We used a machine-learned model to estimate what the named method would give for every value below; these are not calculations or measurements. Some random noise has been added.

The entry for the CoAl(110)/MoB2(10-14) (rhombohedral MoB2 structure) stack with hydrogen at a dose of 5.7e14 cm^-2 between the layers (remark: not checked against measurements) records the ML-predicted r²SCAN work of separation (relaxed separated slabs minus the joined interface, per unit area, with the impurity on its preferred side) as 2.3 J m⁻².
For an interface holding 13.1 atoms/nm² of manganese between K(110) and Ti-terminated Ti2AlN(0001) (211 MAX structure) (remark: not checked against measurements), the interfacial work of separation at the ML-predicted r²SCAN level of theory is about 1.07 J m⁻².
What does ML-predicted r²SCAN give for the relaxed interfacial work of separation of the Cr(110)-on-NaF(001) (rock salt structure) interface carrying fluorine at a dose of 8.0e14 cm^-2 (remark: not checked against measurements)? about 0.0 J m⁻².
Evaluating the interfacial work of separation (both surfaces relaxed, impurity retained by the one that binds it more strongly) for Ag(111) on Pd2Si(11-21) (Fe2P structure) with zirconium at an areal density of 6.6 nm^-2 where the two meet (remark: not checked against measurements) with ML-predicted r²SCAN gives 2.4 J m⁻².
If you need the work of separation after relaxation for TiO2-terminated BaTiO3(001) (cubic perovskite structure) coated with Ni(001), with boron at a coverage of 3/4 ML at the boundary (remark: not checked against measurements), ML-predicted r²SCAN gives 2.1 J m⁻².
The relaxed work of separation (cost per unit area of detaching the film, with the impurity on the more favourable face) obtained with ML-predicted r²SCAN for a layer of Ta(110) on a substrate of HfO2(001) (baddeleyite structure) with 0.95 ML of boron sandwiched between them (remark: not checked against measurements) is 1.3 J m⁻².
The ML-predicted r²SCAN+rVV10 prediction for the work of separation after relaxation of Ga2O3(11-20) (corundum structure) covered first with oxygen at an areal density of 6.5 nm^-2 and then with Ir(001) (remark: this method failed a lab check: a work of adhesion's change between two substrates) is 1.8 J m⁻².
